Approximate values from a learned model for real and hypothetical materials.

When the Ta₃GeN(110) surface (Pm3̄m) is calculated with an ML model of the study of adsorption in HSE06 (starting from r2SCAN+rVV10's structures), the adsorption energy of S by HSE06 is -2.78 eV. We ran ML-r2SCAN on Ti₃FeCo₃Sb₄ (P4̄) and found that its shear modulus is 73 GPa. We ran ML-r2SCAN with HSE06 band edges on IrSn₂ on Si(100), with W segregation (remark: this method failed a lab check) and found that its electron barrier is 0.65 eV. When strontium pyrovanadate (C2/m) is calculated with ML-r2SCAN, the static permittivity is 8.7. We ran ML-r2SCAN+rVV10 on glassy Si₂₉.₆La₇.₁Al₂.₈O₃₃.₃N₂₇.₂ (remark: a learned potential made the glass) and found that its Young's modulus is 127 GPa. When Ce(001) in contact with HfSiO₄(101) (zircon structure) is calculated with ML-r2SCAN+rVV10 with HSE06 band edges, the electron barrier is 2.37 eV. We ran ML-r2SCAN on Li₆MgTiN₄ (P2₁/m) and found that its mean lattice thermal conductivity with one isotope of each element at 300 K by the Boltzmann equation in r2SCAN is 5.5 W/(m K). We ran ML-r2SCAN on ScSbO₃ (P2₁/c) and found that its mean lattice thermal conductivity with one isotope of each element at 300 K by the Boltzmann equation in r2SCAN is 4.0 W/(m K). We ran ML-r2SCAN on a-SiO₂/(Al,Sn)Ox/a-HfO₂ (Al:Sn = 50:50 in the interlayer) (remark: a learned potential made the glass; this method failed a lab check; the HfO2 is largely crystalline) and found that its threshold shift is 0.047 V. When AuZn₃O₄ (P4₂/mnm) is calculated with ML-r2SCAN, the estimated band gap is 0.00 eV. When a-SiO₂/(Nb,W)Ox/a-HfO₂ (Nb:W = 75:25 in the interlayer) is calculated with ML-r2SCAN (remark: a learned potential made the glass; this method failed a lab check; the HfO2 is largely crystalline), the threshold shift is -0.226 V. When the thallium gallium telluride(211) surface (I4/mcm) (from the bulk band edges) is calculated with ML-HSE06, the ionization energy is 5.01 eV. When RbLiCaCl4 (P21/m) is calculated with ML-r2SCAN+rVV10, the hole mass is 2.13 m_e. When the Na₂CaCl₄(100) surface (Pbam) is calculated with ML-r2SCAN, the surface energy is 0.28 J/m2. When glassy germanium-antimony-tellurium-selenium (26 at.% Ge, 5 at.% Sb, 31 at.% Te and 38 at.% Se) is calculated with ML-r2SCAN+D3 (remark: a learned potential made the glass), the estimated gap without tail states is 1.24 eV. When Y₆Ni₂Pd₂Rh (Pm3̄m) is calculated with ML-r2SCAN, the phonon-limited resistivity at 300 K is 16.3 μΩ cm. We ran ML-r2SCAN on CaPtO₃ (R3̄) (at 300 K) and found that its isotopically pure lattice thermal conductivity is 13.7 W/(m K). We ran an ML model of the study of adsorption in HSE06+D4 (starting from r2SCAN's structures) on the Gd₃Au₄Ga₇(123) surface (Immm) and found that its adsorption energy of H by HSE06+D4 is -0.38 eV. When an AuRe/HfO₂ gate stack is calculated with ML-r2SCAN (remark: a learned potential made the glass), the unrelaxed work of separation is 0.63 J/m². We ran ML-r2SCAN with hybrid band edges on Pr₂Si₂O₇ on a GaAs substrate (remark: a learned potential made the glass; this method failed a lab check; 4f levels left out) and found that its electron barrier is 2.69 eV. We ran ML-r2SCAN on TiSn₃O₈ (P2/m) and found that its shear modulus is 103 GPa. When YFeWO₆ (R3̄m) is calculated with ML-HSE06, the electronic permittivity is 4.80. We ran ML-r2SCAN on Ba₄Ca₄P₅Au (Immm) and found that its mean electron mass is 0.78 m_e. We ran ML-r2SCAN on the V₈Fe(022̄1) surface (R3̄) and found that its surface energy is 2.73 J/m2. When the point defect V_O in Zn₄O₃S (P4̄3m) is calculated with ML-DD-RSH-CAM (remark: further charges may be stable), the transition level above valence band (0/-1) is 3.55 eV. We ran ML-r2SCAN on SbZr3N2 (P63/mmc) and found that its bulk modulus is 174 GPa. When GdZnLa₂O₈ (P1̄) is calculated with ML-HSE06, the electronic permittivity is 3.81. When the (0001) surface of MgMn4Cr2Ru (P-3) is calculated with ML-r2SCAN, the work function is 3.76 eV. When Li2Ag3ReO6 (C2/m) is calculated with ML-HSE06, the static permittivity is 20.4. We ran ML-r2SCAN on the TbNiZn(101̄0) surface (P6̄2m) and found that its adsorption energy of H by r2SCAN is -0.76 eV. When the WPd₇Pt₄(100) surface (P1̄) is calculated with ML-r2SCAN, the work function is 5.03 eV. We ran ML-HSE06 with spin–orbit coupling on the interface of ZnCdSe (Zn fraction 0.5) with AlAs, pseudomorphic on InP(001) (remark: this method failed a lab check) and found that its hole barrier from the first layer into the second is -0.54 eV.